Provenance: each value below was estimated by a machine-learned model emulating the named method, and none was calculated or measured. Some random noise has been added.

Going by surrogate r2SCAN+rVV10, the interfacial work of separation for the interface between Ce(111) and α-MoB-structured MoB(110) containing zirconium at 0.88 monolayer coverage (remark: this method has passed no lab check, and failed one on pairs that react) should be 2.7 J/m2.
In this work, the relaxed work of separation (impurity left on the energetically preferred surface) for Ag(111)/Co2Si-structured Ni₂Si(210) with a sheet density of 1.4e15 hydrogen atoms per cm² between film and substrate (remark: not checked against measurements) at the surrogate DFT (r2SCAN) level is about 0.9 J/m2.
With exchange and correlation described by surrogate DFT (r2SCAN), the impurity-modified work of separation for an overlayer of Cu(111) on orthorhombic perovskite-structured LaGaO₃(100) with boron at an areal density of 10.9 nm^-2 at the buried interface (remark: not checked against measurements) is about 1.8 J/m2.
[surrogate r2SCAN+rVV10] The relaxed separation work for an interface holding carbon at 10.3 atoms per nm² between Sr(111) and W-terminated tungsten carbide-structured WC(0001) (remark: this method has passed no lab check, and failed one on pairs that react) is 3.1 J/m2.
Note on the Os(0001)/B-terminated aluminium diboride-structured NbB₂(0001) interface after the addition of carbon at 0.56 monolayer coverage (remark: not checked against measurements): relaxed work of separation (cost per unit area of detaching the film, with the impurity on the more favourable face) with surrogate DFT (r2SCAN) is about 2.3 J/m2.
Evaluating the relaxed separation work (lower of the values for leaving the impurity on the film or on the substrate) for a film of Co(0001) on B-type pentoxide-structured Ta₂O₅(100) with 2.5e14 atoms/cm² of sulfur at the interface (remark: this method failed a lab check: a work of adhesion's change between two substrates) with surrogate r2SCAN+rVV10 gives about 0.43 J/m2.
The table lists the surrogate DFT (r2SCAN) relaxed interfacial work of separation for Cu(001) in contact with Ti-terminated aluminium diboride-structured TiB₂(0001) across an interface containing 0.42 ML of hydrogen (remark: not checked against measurements) as 2.9 J/m2.
Density functional theory with surrogate DFT (r2SCAN) puts the interfacial work of separation for the Ag(001)/ZrO₂(001) (tetragonal zirconia type) interface with chlorine at a dose of 1.5e14 cm^-2 (remark: not checked against measurements) at 0.3 J/m2.
For the relaxed separation energy per unit area of Pb(001) on calcium hexaboride-structured LaB₆(111) with 1.25 ML of fluorine between them (remark: this method has passed no lab check, and failed one on pairs that react), surrogate r2SCAN+rVV10 yields 0.7 J/m2.
If you need the relaxed work of separation (cost per unit area of detaching the film, with the impurity on the more favourable face) for Mo(110) on Ti-terminated aluminium diboride-structured TiB₂(0001) with 1.3e15 hydrogen atoms per square centimetre between them (remark: this method has passed no lab check, and failed one on pairs that react), surrogate r2SCAN+rVV10 gives about 3.7 J/m2.
Surrogate DFT (r2SCAN) impurity-modified work of separation for CuAu(101) on α-MoB-structured MoB(112) with a sheet density of 5.2e14 chlorine atoms per cm² trapped beneath the film (remark: not checked against measurements): 0.1 J/m2.
